# Approximate values from a learned model (not first-principles results)

compound; space group; case; method; remark; result
AgZn8Sn2; C2/m; -; ML-DFT-r2SCAN; -; predicted band-gap energy 0.0 eV
Au2FeIn; P4/mmm; -; ML-DFT-r2SCAN; -; shear modulus μ 27 GPa
half-Heusler ZrRhSb; -; W-for-Sb substitution, in the growth environment that most promotes this defect; ML-r2SCAN with HSE06 band edges; further charges may be stable; formation energy with the Fermi level at midgap 2.6 eV
Ag16PbMg7Ge8Se32; P1; -; ML-HSEsol; -; predicted band-gap energy 1.4 eV
ordered WP2Te0.5Se1.5; Pm; (101) surface; ML-r2SCAN+rVV10; -; IP 5.1 eV
N in Pt at 750 K; -; -; ML-DFT-r2SCAN; -; Gibbs free energy of grain boundary segregation -0.3 eV
C13H20N2O; P-1; neutral O-site vacancy, under oxygen-rich conditions; ML-DFT-r2SCAN; -; E_form 3.1 eV
C7H16NPSi; P2_1/m; -; ML-r2SCAN+rVV10; -; shear modulus μ 4.6 GPa
MgZrF6; P2_1/c; -; ML-DFT-r2SCAN; -; static k value 6.2
Cs2Te2; Pbam; -; ML-HSEsol; -; predicted band-gap energy 1.7 eV
MgGe2O5; P-1; O self-interstitial; ML-r2SCAN with HSE06 band edges; further charges may be stable; (0/−) CTL above the VBM 2.9 eV
junction between Al0.5625Ga0.4375As0.625Sb0.375 and GaAs, strained to InAs (001); -; -; ML-HSE06 with spin–orbit coupling; this method failed a lab check; ΔEv (Al0.5625Ga0.4375As0.625Sb0.375 relative to GaAs) -0.1 eV
AgHg3Cl8; P-1; -; ML-r2SCAN+rVV10; -; conduction-band effective mass 18 m₀
junction between ZnCdSe (Zn fraction 0.875) and Zn0.75Cd0.1875Mg0.0625S0.375Se0.625, strained to GaAs0.1875P0.8125 (001); -; -; ML-HSE06 with spin–orbit coupling; this method failed a lab check; ΔEc (Zn0.75Cd0.1875Mg0.0625S0.375Se0.625 relative to Zn0.875Cd0.125Se) 0.0 eV
AlInN2(100) (Pmc2_1) [wurtzite (11-20)] on an InSe(0001) (P-6m2) substrate; -; -; ML-r2SCAN+rVV10 with HSE06 band edges; -; ΔEv (AlInN2 relative to InSe) 0.0 eV
W(110) (Im-3m)/Al(111) (Fm-3m) junction; -; -; ML-r2SCAN+rVV10; this method failed a lab check; work of separation W_sep 4.3 J m⁻²
YCrTiO6; P1; -; ML-r2SCAN+U; -; αV/3 at 300 K 7 ×10⁻⁶ K⁻¹
junction between InAsP (P fraction 0.625) and In0.3125Ga0.6875As0.8125P0.1875, strained to InP (001); -; -; ML-HSE06 with spin–orbit coupling; this method failed a lab check; ΔEc (In0.3125Ga0.6875As0.8125P0.1875 relative to InAs0.375P0.625) 0.0 eV
Ca2Si; Pnma; C on Si's site, in the growth that favours it most; ML-r2SCAN with HSE06 band edges; further charges may be stable; formation energy with the Fermi level at midgap 1.6 eV
Ca3Cu4In2; P212121; -; ML-DFT-r2SCAN; -; shear modulus μ 23 GPa
amorphous Sb28Ga13As17Se42; -; -; ML-r2SCAN+D3; a learned potential made the glass; predicted electronic gap not counting tail states 1.4 eV
Fe3Zn deposited on Al2O3; -; -; ML-DFT-r2SCAN; "a learned potential made the glass; this method failed a lab check"; effective work function 4.1 eV
Pd in Ru at 750 K; -; -; ML-DFT-r2SCAN; -; Gibbs free energy of grain boundary segregation -0.4 eV
a-Ge47As8Sb18Te27; -; -; ML-r2SCAN+D3; a learned potential made the glass; predicted electronic gap not counting tail states 1.0 eV